Surrogate-model predictions for possibly hypothetical materials:

We ran ML-HSE06 on In3OF7 in Cc and found that its estimated energy gap is 3.96 eV. When SGeSi2H4 in Pm is calculated with ML-HSE06, the estimated energy gap is 2.39 eV. When ScFeRuGe in F-43m is calculated with ML-HSE06, the estimated energy gap is 0.00 eV. When Ce3Si3P4N14 in Pbcm is calculated with ML-HSE06, the estimated energy gap is 0.84 eV. We ran ML-HSEsol on LiGeS2 in P-1 and found that its estimated energy gap is 2.80 eV. When ZnAu2SnS4 in P2 is calculated with ML-HSE06, the estimated energy gap is 1.82 eV. We ran ML-HSE06 on Yb3Ag3Cl8F9 in P-1 and found that its estimated energy gap is 0.20 eV. We ran ML-HSE06 on Ba4Hf3Ti4Hg3P6O36 in Pm and found that its estimated energy gap is 3.92 eV. When CeFeN3 in P21/m is calculated with ML-HSE06, the estimated energy gap is 0.18 eV. We ran ML-HSE06 on LaCdGa2AlP4O in R3m and found that its estimated energy gap is 1.91 eV. When CaMg39O40 in C2/m is calculated with ML-HSE06, the estimated energy gap is 6.50 eV. We ran ML-HSE06 on Mn2VO4(OH) in Pnma and found that its estimated energy gap is 2.91 eV. We ran ML-HSE06 on C16H26O2Sc2 in P-1 and found that its estimated energy gap is 4.59 eV. We ran ML-HSE06 on Sn2MoO4 in P1 and found that its estimated energy gap is 0.72 eV. We ran ML-HSE06 on Pb4HfTiO12 in Cmmm and found that its estimated energy gap is 1.91 eV. We ran ML-DD-RSH-CAM with spin-orbit coupling on (NH4)2Cd(NH3)2(C2O4)K2 in P-1 and found that its estimated energy gap is 7.79 eV. When Cs2InSbI6 in Fm-3m is calculated with ML-HSEsol, the estimated energy gap is 0.42 eV. When Cs5Ti4O6F9 in P-3m1 is calculated with ML-HSE06, the estimated energy gap is 4.40 eV. When Cu2SnF8 in C2/m is calculated with ML-HSE06, the estimated energy gap is 4.56 eV. When K7Ag2F14 in P-1 is calculated with ML-GW (G₀W₀@r2SCAN), the estimated energy gap is 3.00 eV. When Te10H8O8Zn in C2/c is calculated with ML-HSE06, the estimated energy gap is 1.07 eV. We ran ML-G0W0 with spin-orbit coupling on LaCdAsTe in P-3m1 and found that its estimated energy gap is 1.44 eV. We ran ML-HSE06 on BiCu3SnS4 in P3m1 and found that its estimated energy gap is 0.44 eV. When Mg3HgTe4 in I-42m is calculated with ML-HSE06, the estimated energy gap is 2.27 eV.